Estimates, from a fitted model

# ML-estimated band gap [electron-volts]; ML-estimated highest phonon frequency [cm⁻¹]; ML-estimated Debye temperature [kelvin]; ML-estimated melting point [K]
Pr0.05Gd0.95N = 1.3 390 426 2513
Co2Ge0.05Si0.95O4 = 3.8 950 549 1670
Na2Zn0.92Mg0.08AlF7 = 8.7 670 430 1046
CsGdZn0.95Co0.05Te3 = 2.0 190 145 1360
Fe1.97Mo0.03O3 = 2.2 650 575 1741
PdSn3Cu4O12 = 1.8 690 436 1404
Ba3Cs2S4 = 3.7 230 184 1516
GdS6Sb3 = 1.2 340 230 1059